Estimates for ideal, clean interfaces

In (101) on MgMoN2 (10-12); ML-r2SCAN+rVV10 (remark: this method failed a lab check: work of separation); interface separation energy 1.28 J/m^2
Pm-3m SmRh(100) on Pm-3m ScF3(100); ML-r2SCAN+rVV10 (remark: this method failed a lab check: work of separation); interface separation energy 1.17 J/m^2